Approximate values from a learned model for materials that may not exist (not calculations)

ML-r2SCAN predicts that Al$_6$Ni$_5$O$_{14}$ in P-1, no. 2 has a vibrational Helmholtz free energy at 200 K of 74.2 meV/atom. ML-r2SCAN+rVV10 predicts that Br$_5$Eu$_2$ in C2/c, no. 15 has a magnetization of 0.848 T. ML-r2SCAN+rVV10 and r2SCAN gives SiSeTe in C2/m a m* (hole polaron) of 0.97 mₑ. ML-r2SCAN gives B$_3$Co$_{21}$La$_5$ in C2/c, no. 15 an RMS Fermi velocity of 1.67 ×10⁵ m/s.